In32P31S (Ibam) by ML-DFT-r2SCAN -> unscreened Drude plasma frequency ħω_p 1.9 eV
Cr3RbO5 (C2/m) by ML-DFT-r2SCAN -> phonon contribution to the Helmholtz free energy (T = 298 K) 47 meV/atom